ML-PBEsol gives CaTaN2 (R-3m) a room-temperature resistivity of 42.2 μΩ cm.
ML-r2SCAN with HSE06 band edges predicts that Ce replacing Al (CeAl) in cesium tetrafluoroaluminate (#88) (remark: further charges may be stable) has a (0/+) thermodynamic transition level above the valence band edge of 5.00 eV.